Machine-learning estimates, not calculations

When RhTe(10-10) (P63/mmc) on a GdScO3(001) (Pnma) substrate is calculated with estimated r²SCAN+rVV10 (remark: this method failed a lab check: work of separation), the work of separation W_sep is 0.87 J/m².
We ran estimated r²SCAN+rVV10 on the CuPd(110)/TiO2(001) (anatase type) interface (remark: this method failed a lab check: a work of adhesion's change between two substrates) and found that its work of separation W_sep is 1.18 J/m².
We ran estimated r²SCAN+rVV10 on Cu(110) (Fm-3m) on a HfO2(001) (P42/nmc) substrate (remark: this method failed a lab check: work of separation) and found that its work of separation W_sep is 1.19 J/m².
When IrSi(101) (Pnma) on a Nb5B6(010) (Cmmm) substrate is calculated with estimated r²SCAN+rVV10, the work of separation W_sep is 4.38 J/m².
When Ni3Si(111) (Pm-3m) on a NdHg(111) (Pm-3m) substrate is calculated with estimated r²SCAN+rVV10, the work of separation W_sep is 2.67 J/m².
We ran estimated r²SCAN+rVV10 on the Sr(001)/wurtzite-type AlN(10−10) interface (remark: this method failed its lab check) and found that its work of separation W_sep is 1.42 J/m².
When BaMoO3(111) (Pm-3m) on a TiAl(101) (P4/mmm) substrate is calculated with estimated r²SCAN+rVV10, the work of separation W_sep is 3.33 J/m².
When TiAl3(112) (I4/mmm) on a CuBSe2(101) (I-42d) substrate is calculated with estimated r²SCAN+rVV10 (remark: this method failed a lab check: work of separation), the work of separation W_sep is 1.79 J/m².